Estimates for ideal, clean interfaces

When the P-3m1 Ho2O2Se(0001)/Fm-3m rubidium telluride (111) interface is calculated with ML-r2SCAN+rVV10, the work of separation is 0.2 J/m².

When the Pm-3m VIr3(111)/Pm-3m LuPd(110) interface is calculated with ML-r2SCAN+rVV10, the work of separation is 4.1 J/m².

We ran ML-r2SCAN+rVV10 on I4/mcm Nb5Ge3(110) on Cmcm BaPd(111) and found that its work of separation is 2.2 J/m².

We ran ML-r2SCAN+rVV10 on the Imm2 copper germanium telluride (010)/Pm-3m niobium monoxide (110) interface and found that its work of separation is 2.1 J/m².

We ran ML-r2SCAN+rVV10 on Fm-3m Co2MnSi(111) on Fd-3m LaNi2(111) and found that its work of separation is 3.2 J/m².

We ran ML-r2SCAN+rVV10 on the Pmna PdP2O6(010)/Amm2 barium titanate (100) interface and found that its work of separation is 0.9 J/m².

When gallium(010) on top of iridium oxide (110) (rutile structure) is calculated with ML-r2SCAN+rVV10 (remark: this method has passed no lab check, and failed one on pairs that react), the work of separation is 2.6 J/m².

When the I41/amd molybdenum monoboride (001)/Pmmn Cu3Sn(021) interface is calculated with ML-r2SCAN+rVV10, the work of separation is 2.8 J/m².

We ran ML-r2SCAN+rVV10 on Fm-3m Co2MnSi(111) on Cmmm Ta5B6(010) and found that its work of separation is 5.3 J/m².

We ran ML-r2SCAN+rVV10 on the P4/mmm BaNb4O6(001)/P6/mmm YCu5(0001) interface and found that its work of separation is 2.2 J/m².

We ran ML-r2SCAN+rVV10 on the Pnnm Zr2Se(010)/Pm-3m Sc3InN(110) interface and found that its work of separation is 1.9 J/m².

When the C2/m Pt3Si(10-1)/Cmcm YGe3(010) interface is calculated with ML-r2SCAN+rVV10, the work of separation is 3.4 J/m².

When P4/mmm FePt(001) on R-3m Sr3V2O8(01-12) is calculated with ML-r2SCAN+rVV10 (remark: this method failed a lab check: work of separation), the work of separation is 1 J/m².

We ran ML-r2SCAN+rVV10 on Pm-3m BaNbO3(100) on P41212 Ti5Si4(001) and found that its work of separation is 2.8 J/m².

When the P63/mmc carbon(0001)/Fm-3m strontium fluoride (111) interface is calculated with ML-r2SCAN+rVV10 (remark: this method failed a lab check: work of separation), the work of separation is 0.2 J/m².

When the P4/mmm iron platinum (001)/Pm-3m cobalt aluminide (110) interface is calculated with ML-r2SCAN+rVV10, the work of separation is 4.5 J/m².

We ran ML-r2SCAN+rVV10 on the P63/mmc Ti2AlC(0001)/Pnma hafnium monosilicide (210) interface and found that its work of separation is 3.7 J/m².

When the Cmcm nickel monoboride (010)/Fm-3m xenon(110) interface is calculated with ML-r2SCAN+rVV10 (remark: this method failed a lab check: work of separation), the work of separation is 0.2 J/m².

We ran ML-r2SCAN+rVV10 on the P42/mnm CoGa3(111)/Fm-3m cobalt(111) interface and found that its work of separation is 3.2 J/m².

We ran ML-r2SCAN+rVV10 on the Pm-3n V3Sn(111)/P-3m1 titanium diselenide (0001) interface and found that its work of separation is 2.1 J/m².

When the Pm-3m PdCu3(100)/Fm-3m thorium(110) interface is calculated with ML-r2SCAN+rVV10, the work of separation is 3.2 J/m².

We ran ML-r2SCAN+rVV10 on the I-42d silver gallium selenide (101)/I4/mmm barium orthoplumbate (001) interface and found that its work of separation is 0.8 J/m².

When the Pm-3m scandium trialuminide (110)/Pm-3m LaPd3(110) interface is calculated with ML-r2SCAN+rVV10, the work of separation is 3.9 J/m².

When the Fd-3m ZrW2(111)/Fm-3m nickel(111) interface is calculated with ML-r2SCAN+rVV10, the work of separation is 5.1 J/m².